Surrogate-model predictions for known or invented materials

Task: estimate the ML-DFT (r2SCAN) result for TaRu deposited on c-BN(110).
Answer: energy per unit interface area 3.29 J/m^2

Q: What does ML-DFT (r2SCAN) give for YAs deposited on ZnSe(110)?
A: The energy per unit interface area is -0.36 J/m^2.

Q: What does ML-DFT (r2SCAN) give for YSi deposited on diamond(100)?
A: The energy per unit interface area is 3.69 J/m^2.

Q: What does ML-DFT (r2SCAN) give for PdSi deposited on diamond(100)?
A: The energy per unit interface area is 3.91 J/m^2.